Estimates for ideal, clean interfaces

PrN(100)/Ge(100); surrogate r2SCAN+rVV10; W_sep 1.07 J/m²
LaOS(110)/YN(100); surrogate r2SCAN+rVV10; W_sep 0.88 J/m²
F-43m DyNiSb(110) on I-42d CuAlTe2(110); surrogate r2SCAN+rVV10; W_sep 1.42 J/m²
P-62m Pd2Si(10-10) on I4/mcm Zr2Si(101); surrogate r2SCAN+rVV10; W_sep 3.62 J/m²
Mo2N(001)/CsCl(100); surrogate r2SCAN+rVV10 (remark: this method failed a lab check: work of separation); W_sep 0.66 J/m²
Zr3Ge(100)/LaCu2(10-11); surrogate r2SCAN+rVV10; W_sep 2.53 J/m²
Hf2Ge(112)/Cu(110); surrogate r2SCAN+rVV10; W_sep 3.79 J/m²
LuPd(111)/CaMg2Sb2(10-11); surrogate r2SCAN+rVV10 (remark: this method failed a lab check: work of separation); W_sep 1.56 J/m²